All values below are estimates from a machine-learned model of what the named method would give, not calculations or measurements. Some random noise has been added.

Note that the ML-r2SCAN dopant segregation energy for La on Si(001) with the Ta_i defect at the interface (remark: an idealized interface) is about -2.0 eV.
We consider the Ir(111)/K2NiF4-type Sr2TiO4(001) boundary decorated with Cl at 0.67 monolayer coverage (remark: this method failed a lab check: a work of adhesion's change between two substrates), for which the ML-r2SCAN+rVV10 relaxed work of separation (impurity left on the energetically preferred surface) is 1.1 J/m².
For the interfacial segregation energy for an interstitial Sc atom at the interface that Si(110) forms with TaGe2 (remark: an idealized interface), the ML-r2SCAN value is -2.85 eV.
Evaluating the interstitial-to-cluster binding energy for a vacancy with three Mg on neighbouring lattice sites in silicon with an interstitial H atom attached (remark: all defects neutral) with ML-HSE06 gives 2.28 eV.
When an interstitial Mo atom at the interface between TiCu and Ge(001) (remark: an idealized interface) is treated with ML-r2SCAN, the interfacial segregation energy (energy at the preferred interface site, taking the semiconductor interior as zero) is -3.2 eV.
Evaluating the relaxed film-substrate work of separation for K2NiF4-type Sr2TiO4(001) covered first with a sheet density of 1.3e15 N atoms per cm² and then with CuZn(110) (remark: not checked against measurements) with ML-r2SCAN gives about 0.0 J/m².
The ML-HSE06 result for the pair stabilization energy (energy saved by combining two neutral defects into a neutral complex) of the S_Ge substitutional defect directly beside substitutional Sr in Ge is about 2.89 eV.
Turning to the nearest-neighbour configuration of the Zr-on-Ge substitution and the O_Si substitutional defect in SiGe (F-43m), the ML-HSE06 pair binding energy (energy of the isolated neutral defects minus that of the neutral pair) amounts to 3.5 eV.
Entry for Cd occupying one Ge site paired with interstitial Ru at nearest-neighbour distance in SiGe: ML-HSE06 defect-pair binding energy (all species neutral, positive for attraction) = 1.65 eV.
For B-ended TiB2(0001) (aluminium diboride structure) covered first with 14.4 C atoms per square nanometre and then with Os(0001) (remark: this method has passed no lab check, and failed one on pairs that react), we find the ML-r2SCAN+rVV10 work of separation (relaxed, with the impurity staying on whichever surface gives the lower energy) to be about 3.5 J/m².
Modelling one Au atom in place of a host Ge atom adjacent to In on the Ge sublattice in SiGe, ordered as zinc blende (the real alloy is random) with ML-HSE06, one finds that the defect binding energy (pair and separate parts all uncharged, positive means bound) is about 0.41 eV.
Question: For Cr(110)/Pd2Si(10-11) (Fe2P structure) with a sheet density of 9.4e14 N atoms per cm² between film and substrate (remark: not checked against measurements), what is the work of separation (relaxed separated slabs minus the joined interface, per unit area, with the impurity on its preferred side) in ML-r2SCAN? Answer: 1.5 J/m².
ML-HSE06 predicts the interstitial detachment energy (cost of moving the added interstitial far from the cluster, all species neutral) for a single Na interstitial added to a cluster of two In substituted next to a vacancy in silicon to be 1.7 eV.
With the ML-r2SCAN functional, the segregation energy (best interface site versus semiconductor bulk, negative values favour pile-up) for the Cu_i defect in the interfacial region of Zr2Rh/Ge(111) (remark: an idealized interface) works out to about -2.0 eV.
Our ML-HSE06 estimate of the neutral-interstitial binding energy for the defect in Ge made by adding interstitial Na to a monovacancy with one S substituted in its first shell is about 2.02 eV.
According to ML-r2SCAN, the segregation energy for C on the Ge sublattice at the Ge(111) face beneath a layer of Hf5Ge3 (Mn5Si3 type) (remark: an idealized interface) equals -2.2 eV.
Note on interstitial Au as a nearest neighbour of the Pd_i defect in Si (Fd-3m): complex binding energy (sum of the two neutral formation energies minus that of the neutral pair) with ML-HSE06 is 1.11 eV.
